# Output of a DFT surrogate for possibly hypothetical materials

CdF₂(111) (Fm3̄m)/ZnSnF₆(011̄2) (R3̄) stack | ML-r2SCAN+rVV10 with HSE06 band edges | VBO (CdF₂ relative to ZnSnF₆): 1.4 eV